Estimated by a model fitted to DFT

Crystal, Space group, Case, Theory, Remark, Result
hexagonal La2O3, -, C substituting for La immediately neighbouring an interstitial K atom, ML-predicted HSE06, shallow levels aren't counted, transition level above valence band (-4/-5) 5.23 eV
m-HfO2, -, nearest-neighbor pair of W in place of one Hf atom and Cd replacing a Hf atom, ML-estimated HSE06, shallow levels aren't counted, transition level above valence band (+1/0) 0.72 eV
diamond cubic Si, Fd-3m, Se-on-Si substitution next to interstitial Fe, ML-HSE06, shallow levels aren't counted, thermodynamic charge transition level (+2/+1) from the valence band 0.47 eV
alpha-Al2O3, -, C_O-Cl_i pair, ML-estimated HSE06, shallow levels aren't counted, +3/+2 level relative to the VBM 2.28 eV
quartz-type GeO2, -, Ga_Ge-Se_O pair, estimated HSE06, shallow levels aren't counted, ε(+1/0) referenced to the valence band edge 2.06 eV
baddeleyite (ZrO2), -, "extra, interstitial Li atom beside a S atom occupying an O site", ML-HSE06, shallow levels aren't counted, transition level above valence band (+1/0) 4.94 eV
4H-SiC, P63mc, Sc replacing a Si atom paired with a N interstitial, ML-predicted HSE06, shallow levels aren't counted, 0/-1 level relative to the VBM 1.58 eV
cubic In2O3, -, Zr_In-N_i pair, ML-predicted HSE06, shallow levels aren't counted, +1/0 ionization level above the VBM 1.65 eV
wurtzite GaN, P63mc, nearest-neighbor pair of an O_N substitution and hafnium at a gallium site, ML-HSE06, shallow levels aren't counted, transition level above valence band (+2/0) 3.06 eV
HfSiO4, I41/amd, F on O's site next to Se on O's site, ML-HSE06, shallow levels aren't counted, ε(+2/+1) referenced to the valence band edge 1.23 eV
α-quartz SiO2, -, extra C atom between lattice sites in the first coordination shell of Nb on the Si sublattice, ML-predicted HSE06, shallow levels aren't counted, +3/+2 ionization level above the VBM 1.11 eV
HfZrO4, Pc, "tantalum in place of one hafnium atom beside gallium replacing a zirconium atom, an ordered alloy", ML-predicted HSE06, shallow levels aren't counted, ε(-2/-4) − E_V 5.25 eV
cubic Sc2O3, -, zirconium substituting for scandium beside substitutional hafnium on the scandium sublattice, ML-estimated HSE06, shallow levels aren't counted, thermodynamic charge transition level (+2/0) from the valence band 4.87 eV
BN, F-43m, vacant N site and Lu on the B sublattice side by side, ML-estimated HSE06, shallow levels aren't counted, transition level for +1/0 relative to the VBM 3.61 eV
zinc-blende ZnSe, F-43m, Sr on Zn's site next to interstitial Mn, ML-estimated HSE06, shallow levels aren't counted, transition level above valence band (+2/+1) 0.67 eV
β-Ga2O3, -, Fe_Ga-I_O pair, ML-estimated HSE06, shallow levels aren't counted, +1/0 charge-state transition energy above the VBM 3.07 eV
wurtzite AlN, -, La at an Al site paired with a Zr_Al substitution, surrogate HSE06, shallow levels aren't counted, ε(+1/0) referenced to the valence band edge 4.43 eV
β-Si3N4, -, nearest-neighbor pair of a Mn_i interstitial and phosphorus in place of one silicon atom, ML-HSE06, shallow levels aren't counted, location of ε(+2/+1) above the valence band edge 2.15 eV
wurtzite ZnO, -, copper interstitial beside carbon on the oxygen site, estimated HSE06, shallow levels aren't counted, transition level above valence band (+2/+1) 0.82 eV
rutile SnO2, P42/mnm, first-neighbour pair formed by C on the O sublattice and Be occupying one Sn site, ML-HSE06, shallow levels aren't counted, (+5/+4) level measured from the valence band maximum 0.23 eV